Compound; Space group; System; Theory; Remark; Formation energy with Fermi level in mid gap [eV]
Al4Cd10As4Se3S7; R3m; Cd on Al's site, in the growth that favours it most; ML-r²SCAN+rVV10 with HSE06 band edges; further charges may be stable; 0.50